ML estimates (not first-principles results):

ML-r2SCAN predicts that the (11-20) facet of Cr10Fe3PtRh (space group #156) has a workfunction of 4.33 eV.